Formula & Space group & Theory & Result \\
\hline
Gd3Er3Mn4Zn8Si4 & Immm & ML-r²SCAN & plasma frequency ω$_p$ 1.9 eV \\
FeAuSb & P-6m2 & ML-r2SCAN+rVV10 & plasma frequency ω$_p$ 3.2 eV \\
orthorhombic FeY$_2$Se & Cmcm & ML-r2SCAN+rVV10 & plasma frequency ω$_p$ 2.0 eV \\
cubic CoFeZrSi & F$\bar{4}$3m & ML-r²SCAN & plasma frequency ω$_p$ 3.3 eV \\
Nb6VAl & Cmmm & ML-r2SCAN+rVV10, from the Fermi surface & mean plasma energy ħω_p 3.7 eV \\
Li7Th6Sc3Ge & P4/nmm & ML-r²SCAN & plasma frequency ω$_p$ 2.5 eV \\
hexagonal Zn$_3$Au$_2$NiHf$_3$ & P$\bar{6}$2m & ML-r²SCAN & plasma frequency ω$_p$ 3.4 eV \\
tetragonal PtTiSc$_2$ & P4/mmm & ML-r²SCAN & plasma frequency ω$_p$ 3.0 eV \\
LaEu3Co16Ge8Bi16 & Cm & ML-r²SCAN & plasma frequency ω$_p$ 1.7 eV \\
tetragonal Rh$_5$Y$_2$Sb$_2$ & P4/mmm & ML-r²SCAN & plasma frequency ω$_p$ 3.3 eV \\
tetragonal ZnNi$_2$SrSi & I$\bar{4}$m2 & ML-r²SCAN & plasma frequency ω$_p$ 5.0 eV \\
monoclinic AlZnSr$_2$ & P2$_1$/m & ML-r²SCAN & plasma frequency ω$_p$ 2.8 eV \\
Nd4P3 & R-3m & ML-r2SCAN+rVV10 & plasma frequency ω$_p$ 2.4 eV \\
monoclinic Ga$_2$Au$_6$Pd & C2/m & ML-r²SCAN & plasma frequency ω$_p$ 6.4 eV \\
orthorhombic GaLaBa & Pnma & ML-r²SCAN & plasma frequency ω$_p$ 0.6 eV \\
monoclinic Ti$_5$KTe$_8$ & C2/m & ML-r2SCAN+rVV10 & plasma frequency ω$_p$ 1.1 eV \\
AgBi2IrO6 & R3 & ML-r²SCAN & plasma frequency ω$_p$ 0.7 eV \\
hexagonal Zn$_3$V$_2$Hf$_3$ & P6$_3$/mcm & ML-r²SCAN & plasma frequency ω$_p$ 1.7 eV \\
Ce3S2 & R-3m & ML-r2SCAN+rVV10 & plasma frequency ω$_p$ 2.2 eV \\
MgIn2CoAs2 & Pm & ML-r²SCAN & plasma frequency ω$_p$ 2.0 eV \\
tetragonal AgIn$_2$La$_2$Ge$_6$ & P4/mmm & ML-r²SCAN & plasma frequency ω$_p$ 4.6 eV \\
hexagonal Ni$_4$O$_2$SbAs & P$\bar{6}$m2 & ML-r²SCAN & plasma frequency ω$_p$ 4.5 eV \\
rhombohedral CdBiTe & R$\bar{3}$m & ML-r²SCAN & plasma frequency ω$_p$ 0.8 eV \\
tetragonal Rh$_2$VTa$_5$ & P$\bar{4}$m2 & ML-r²SCAN & plasma frequency ω$_p$ 3.5 eV \\